Approximate values from a learned model (not first-principles results).

[ML-DFT-r2SCAN] Zr15Ni20Sn15Pt2 (space group P-3): bulk elastic modulus = 144 GPa
[ML-DFT-r2SCAN] BaMnRhP2 (space group P-1): bulk elastic modulus = 68 GPa
[ML-r²SCAN+rVV10] monoclinic Al4Be4PbTe4 (space group C2/m): bulk elastic modulus = 48 GPa
[ML-DFT-r2SCAN] tetragonal Dy3Hf4N (space group I4/mmm): bulk elastic modulus = 86 GPa